Q: What does ML-DFT (r2SCAN) give for monoclinic W3V7Na14O26 (space group C2)?
A: The longitudinal piezoelectric g constant maximised over direction is 14 mV m/N.

Q: What does ML-r2SCAN+rVV10 and r2SCAN give for tetragonal GaCd2CuS4 (space group I-42m)?
A: The longitudinal piezoelectric g constant maximised over direction is 56 mV m/N.

Q: What does ML-r2SCAN+rVV10 and r2SCAN give for BaAgAuSnS4 (space group C2)?
A: The longitudinal piezoelectric g constant maximised over direction is 89 mV m/N.

Task: estimate the ML-DFT (r2SCAN) result for trigonal SnLaSbO6 (space group P312).
Answer: longitudinal piezoelectric g constant maximised over direction 12 mV m/N

Task: estimate the ML-DFT (r2SCAN) result for AuBC4N4 (space group P-43m).
Answer: longitudinal piezoelectric g constant maximised over direction 147 mV m/N

Q: What does ML-r2SCAN+rVV10 and r2SCAN give for monoclinic Zn2Ge2AsP3 (space group C2)?
A: The longitudinal piezoelectric g constant maximised over direction is 8 mV m/N.

Q: What does ML-r2SCAN+U and HSE06 give for monoclinic V3NiO9 (space group Cc)?
A: The longitudinal piezoelectric g constant maximised over direction is 36 mV m/N.

Q: What does ML-DFT (r2SCAN) give for KLiN2H4Ti2O6 (space group P21)?
A: The longitudinal piezoelectric g constant maximised over direction is 96 mV m/N.

Q: What does ML-DFT (r2SCAN) give for monoclinic Ga7Cd2ScP12 (space group Cm)?
A: The longitudinal piezoelectric g constant maximised over direction is 17 mV m/N.

Q: What does ML-DFT (r2SCAN) give for rhombohedral Sc2Mg2O5 (space group R3m)?
A: The longitudinal piezoelectric g constant maximised over direction is 11 mV m/N.

Task: estimate the ML-DFT (r2SCAN) result for Ra6Hf2ZrTi3O18 (space group Cmc21).
Answer: longitudinal piezoelectric g constant maximised over direction 30 mV m/N

Task: estimate the ML-DFT (r2SCAN) result for Na7AgPd4Te8 (space group Pmn21).
Answer: longitudinal piezoelectric g constant maximised over direction 46 mV m/N

Task: estimate the ML-DFT (r2SCAN) result for trigonal Mn3BaTe2S2 (space group P3121).
Answer: longitudinal piezoelectric g constant maximised over direction 39 mV m/N

Task: estimate the ML-DFT (r2SCAN) result for monoclinic Zr4Sr3RaO12 (space group Pm).
Answer: longitudinal piezoelectric g constant maximised over direction 6 mV m/N

Q: What does ML-DFT (r2SCAN) give for cubic W3Gd2O12 (space group P213)?
A: The longitudinal piezoelectric g constant maximised over direction is 54 mV m/N.

Q: What does ML-DFT (r2SCAN) give for tetragonal ZnBa2Si4B2O14 (space group I-42m)?
A: The longitudinal piezoelectric g constant maximised over direction is 27 mV m/N.

Task: estimate the ML-r2SCAN+U and HSE06 result for monoclinic MgSiO5P (space group Cc).
Answer: longitudinal piezoelectric g constant maximised over direction 83 mV m/N

Q: What does ML-r2SCAN+rVV10 and r2SCAN give for MgHgZn2O4 (space group I-42m)?
A: The longitudinal piezoelectric g constant maximised over direction is 104 mV m/N.

Q: What does ML-r2SCAN and HSE06 give for hexagonal SnLiGd3S7 (space group P63)?
A: The longitudinal piezoelectric g constant maximised over direction is 121 mV m/N.

Q: What does ML-r2SCAN+rVV10 and r2SCAN give for tetragonal GaBe2CuTe4 (space group I-42m)?
A: The longitudinal piezoelectric g constant maximised over direction is 22 mV m/N.

Task: estimate the ML-DFT (r2SCAN) result for CdInGaSe2S2 (space group P1).
Answer: longitudinal piezoelectric g constant maximised over direction 72 mV m/N

Task: estimate the ML-DFT (r2SCAN) result for orthorhombic NbBiZn2O6 (space group Cmc21).
Answer: longitudinal piezoelectric g constant maximised over direction 46 mV m/N

Task: estimate the ML-r2SCAN+U and HSE06 result for triclinic Al9CrO18B2 (space group P1).
Answer: longitudinal piezoelectric g constant maximised over direction 18 mV m/N

Q: What does ML-DFT (r2SCAN) give for rhombohedral CrO3 (space group R3c)?
A: The longitudinal piezoelectric g constant maximised over direction is 301 mV m/N.